Approximate values: calculated results with some random noise added.

For a vacant zinc site next to a vacant zinc site in wurtzite zinc(II) oxide (remark: v_Zn–v_Zn(-4) may not be converged), approximate DFT (r2SCAN) gives the trap level Et − Ev (3-/4-) as about 1.4 eV.
Estimated trap level Et − Ev (1+/0) for a vacant gallium site next to a hafnium atom occupying a gallium lattice site in monoclinic gallium(III) oxide (remark: the host may rearrange around Hf_Ga–v_Ga(+1); Hf_Ga–v_Ga can rearrange into a lower defect) (approximate hybrid DFT (HSE06)): 0.8 eV.
Density functional theory with approximate hybrid DFT (HSE06) puts the trap level Et − Ev (0/1-) for a scandium atom occupying a zirconium lattice site next to a hafnium atom occupying a zirconium lattice site in monoclinic zirconium dioxide (#14) at about 0.10 eV.
The short answer is that the approximate DFT (r2SCAN) trap level Et − Ev (1+/0) for a vacant silicon site next to a fluorine atom occupying an oxygen lattice site in Si2N2O (disilicon dinitride oxide) (#36) (remark: the host may rearrange around F_O–v_Si(+1); the host may rearrange around F_O–v_Si(0)) is about 1.84 eV.
The approximate PBE0 trap level Et − Ev (2-/4-) for a phosphorus atom occupying a silicon lattice site next to a phosphorus atom occupying a silicon lattice site in hafnon (hafnium orthosilicate) (remark: some electrons of P_Si–P_Si(-4) may be the host's own; P_Si–P_Si(-4) may not be converged) is about 6.24 eV.
Approximate hybrid DFT (HSE06) trap level Et − Ev (2+/0) for a nitrogen interstitial defect next to a nitrogen interstitial defect in baddeleyite-type hafnia: about 1.6 eV.
If you need the trap level Et − Ev (1-/2-) for In on Hf's site next to Nb on Hf's site in monoclinic HfO2 (P21/c), approximate hybrid DFT (HSE06) gives 4.7 eV.
Next is a niobium atom occupying a titanium lattice site next to a gallium atom occupying a titanium lattice site in rutile (titania) (remark: sensitive to the host's soft mode), where approximate hybrid DFT (HSE06) puts the trap level Et − Ev (1+/0) at 0.04 eV.
